Surrogate-model predictions for materials that may not exist (not simulated directly):

GeMnSe4Zn (I-4)
functional: ML-r2SCAN+rVV10
effective hole mass: 1.50 m_0

Ge5O12Pb (P-31m)
functional: ML-r2SCAN+rVV10
effective hole mass: 2.54 m_0

C20H12FeN8Pt (P-1)
functional: ML-r2SCAN+rVV10
effective hole mass: 5.9 m_0

magnesium zinc mercury telluride (MgZnHg2Te4) (P1), carriers: holes
functional: ML-HSE06 with spin-orbit coupling where it matters, averaged at 300 K, over all directions
avg. m_h* at the HSE06 level: 0.50 m_0